Estimates, from a fitted model

Columns: ML-estimated band-gap energy [electronvolts]; ML-estimated tensile modulus [GPa]; ML-estimated heat of formation [eV/atom]; ML-estimated linear coefficient of thermal expansion [10⁻⁶/K]
Bi₀.₈Y₀.₂VO₄, 2.65 90 -2.2 8.8
Ba₄BiAgSe₆, 1.34 57 -1.6 16.5
AgP₁.₉₅As₀.₀₅O₆, 1.76 57 -1.9 15.0
Sr3Er2MnS2O6, 2.16 120 -3.0 11.7
CuH4I0.4Cl1.6O8 [P21/c], 3.16 33 -0.49 25.9
Ti₀.₇Ge₀.₃O₂ [C2/m, #12], 3.14 250 -2.9 7.0
Er₂BaCd₂S₆, 2.68 72 -1.8 10.6
Tm₂EuMnO₆, 2.08 180 -3.4 8.4
Cs₃PSnTe₇, 0.91 16 -0.63 30.2
TlPb₂Br₅, 3.26 22 -1.0 31.7
KLaSnSe4, 2.07 30 -1.3 18.3
Ba₁.₅₅₁₆Sn₀.₁₇₂₄H₂.₄₄₇Cl, 2.96 43 -1.3 20.3
Ba₂H₃I₄PdTl, 2.65 23 -1.1 26.1
CuIn0.78Al0.22S2, 1.72 73 -0.70 8.6
NaTiNO, 1.97 140 -2.0 12.6
Zr₀.₈Ge₀.₂O₂, 5.37 190 -3.4 7.2
RbMnSi₀.₁As₀.₉ [P4/nmm, #129], 1.03 40 -0.54 23.9
K3Ta2PTe11 [Cc], 0.87 20 -0.54 27.1
Tb1.41Y0.59TeO2, 2.10 100 -3.2 13.5
GaV₃.₉₂Nb₀.₀₈Se₈, 0.18 90 -0.9 11.2
Rb₂PdBr₄, 1.78 16 -1.4 43.6
Er₂S₂.₅₅Se₀.₄₅, 2.59 90 -2.3 9.3
K2NaAlP2 [Ibam], 1.95 39 -0.71 24.3
Cu(ClO₃)₂, 3.32 29 -0.22 29.2